# Surrogate-model predictions for known or invented materials

When Cu2ZnB2O6 [P21/c] is calculated with ML-DFT-r2SCAN, the high-frequency dielectric constant is 3.78.
When La2CuSbSe4 [P4/mmm] is calculated with ML-DFT-r2SCAN, the incompressibility is 65 GPa.